Cu3GaO6 (space group Ibca) | ML-r²SCAN+U | hole mass: 3.08 m_e
Mg2Mo3O8 (space group P-1) | ML-r²SCAN+U | hole mass: 6.1 m_e
SrLa3Cd2N3O3 (space group P21/c) | ML-r2SCAN | hole mass: 1.19 m_e
TmNbSi2RuO10 (space group P-1) | ML-r2SCAN | hole mass: 8.7 m_e
C15H7NO3S (space group P-1) | ML-r²SCAN+rVV10 | hole mass: 6.1 m_e
TiCu5SbS7 (space group R-3m) | ML-r²SCAN+rVV10 | hole mass: 0.89 m_e
K4CrO4(NO3)2 (space group P21/c) | ML-r2SCAN | hole mass: 33 m_e
SnMgSe2 (space group P21/m) | ML-r²SCAN+rVV10 | hole mass: 0.311 m_e
Cd5H5O3Br (space group P-1) | ML-r²SCAN+rVV10 | hole mass: 1.69 m_e
CaLaV2O6 (space group Pm) | ML-r²SCAN+U | hole mass: 3.6 m_e
HgGeTeS3 (space group P-1) | ML-r2SCAN | hole mass: 0.93 m_e
In2Ga3O6N (space group Imm2) | ML-r2SCAN | hole mass: 3.14 m_e
Ga4GeS4 (space group Pa-3) | ML-r²SCAN+rVV10 | hole mass: 1.13 m_e
Rb2AgBiF6 (space group P1) | ML-r2SCAN | hole mass: 2.29 m_e
Ca2ScTaO6 (space group P2_1/m) | ML-r2SCAN | hole mass: 2.35 m_e
Pb6Cu2S7 (space group R-3) | ML-HSE06 with spin-orbit coupling where it matters, averaged at 300 K, over all directions | mean hole mass in HSE06: 0.62 mₑ